{"compound": "Ba6Cu4AgAu", "space_group": "Pc", "method": "ML-r2SCAN", "bulk modulus of elasticity [GPa]": 23}